trilayer nickelate Nd4Ni3O10 (space group P2_1/c) by ML-r²SCAN+U → formation energy -2.67 eV/atom
LiSrPbNaSe4 (space group Imma) by ML-r2SCAN → formation energy -1.20 eV/atom
TeAs3P9S8 (space group P-1) by ML-r²SCAN+D4 → formation energy -0.11 eV/atom
VO(HPO4)·4H2O (space group P-1) by ML-r²SCAN+U → formation energy -1.54 eV/atom
Hf3Ti3Tl2AgC (space group Pmm2) by ML-r2SCAN → formation energy -0.31 eV/atom
MgCd2Te3 (space group P4/mmm) by ML-r2SCAN → formation energy -0.58 eV/atom
Ti5Rh4Au (space group P4/mmm) by ML-r2SCAN → formation energy -0.70 eV/atom
Lu5Sc11O24 (space group P1) by ML-r2SCAN → formation energy -3.86 eV/atom
Y2MgNi2 (space group Cmmm) by ML-r2SCAN → formation energy -0.32 eV/atom
(Cl2H6)2(Cl2H5)2(Ta6O18) (space group Cm) by ML-r²SCAN+rVV10 → formation energy -1.59 eV/atom
Sr2RhCu (space group Amm2) by ML-r2SCAN → formation energy -0.17 eV/atom
Hf3Zr2GaAgBiB7 (space group P4mm) by ML-r2SCAN → formation energy -0.79 eV/atom
LiPu2Ge21Te48 (space group I-4) by ML-r²SCAN+rVV10 → formation energy -0.14 eV/atom
LiCa3Si2N5 (space group C2/c) by ML-r2SCAN → formation energy -1.33 eV/atom
ZnGa2GeN4 (space group Pmn2_1) by ML-r²SCANh → formation energy -0.51 eV/atom
RuSnAs2 (space group Pmc2_1) by ML-HSE06 → formation energy -0.23 eV/atom
Ni11AgAl6B60 (space group P4/mmm) by ML-r2SCAN → formation energy -0.06 eV/atom
Ti6Al16HgIr7Pt8 (space group Fm-3m) by ML-r2SCAN → formation energy -1.00 eV/atom
Li2MnNpS4 (space group P2/m) by ML-r2SCAN → formation energy -1.58 eV/atom
LaAgCd2 (space group Cmcm) by ML-r2SCAN → formation energy -0.35 eV/atom
Ba3GdInS6 (space group R-3c) by ML-r²SCAN+rVV10 → formation energy -2.14 eV/atom
BaCaMg5Ag5 (space group Pmmm) by ML-r2SCAN → formation energy -0.20 eV/atom
ZrTi2N4 (space group Cmcm) by ML-r²SCANh → formation energy -1.73 eV/atom
Mg14MnVO16 (space group P4/mmm) by ML-r²SCAN+U → formation energy -2.93 eV/atom
CrCo2Se2 (space group I4/mmm) by ML-r2SCAN → formation energy -0.22 eV/atom
Rb2Nd9Bi4Te3As6 (space group P-3m1) by ML-r²SCAN+rVV10 → formation energy -1.40 eV/atom
S5GeP2 (space group Immm) by ML-r2SCAN → formation energy -0.15 eV/atom
C4H6O3Cl2 (space group P2_12_12_1) by ML-r²SCAN+D4 → formation energy -0.53 eV/atom
Pd4AgAl (space group P4/mmm) by ML-r2SCAN → formation energy -0.45 eV/atom
Li2FeF4 (space group I4_1/amd) by ML-r²SCAN+U → formation energy -2.86 eV/atom
ordered Al2ZnSi0.5Ge0.5O6 (space group Cmmm) by ML-r2SCAN → formation energy -2.67 eV/atom
Ti2Mo2C3As2 (space group P-3m1) by ML-r2SCAN → formation energy -0.48 eV/atom